Estimates, from a fitted model

For each compound: ML-estimated Young's modulus [GPa]; ML-estimated thermal conductivity [W/(m K)]; ML-estimated bulk modulus [GPa]; ML-estimated volume per atom [Å³ per atom]; ML-estimated highest phonon frequency [cm-1]
MgMnIn2 = 76 21.5 60 20.2 230
MnTi₁₂ (I4/mmm) = 110 11.5 110 17.01 280
ZrNb₄Cu₃O₁₅ = 170 2.05 140 11.65 890
Ti₂F₃ = 98 3.85 80 12.04 470
Ga₄Te₃ = 56 1.84 36 27.3 240
Ta₀.₉₂Sb₀.₀₈NbCr₂O₈ = 276 3.27 180 10.88 870
PtWYb = 160 10.5 180 18.65 210
Sm₂BaB₂O₇ = 111 1.91 100 13.29 1300